Approximate values from a learned model for possibly hypothetical materials (not first-principles results)

ML-r2SCAN+U shifted to the HSE06 gap run on LiCo(PO4)(OH) (P-1) finished: onset of direct absorption at 1 per μm = 3.84 eV
ML-r2SCAN+rVV10 shifted to the HSE06 gap run on C18H14F2N2Ge (P-1) finished: onset of direct absorption at 1 per μm = 2.59 eV
ML-r2SCAN+U shifted to the HSE06 gap run on AsNi2BP2O10 (P21/m) finished: onset of direct absorption at 1 per μm = 5.07 eV
ML-r2SCAN+rVV10 shifted to the HSE06 gap run on Se6H12Ga4O18P6 (P-1) finished: onset of direct absorption at 1 per μm = 3.32 eV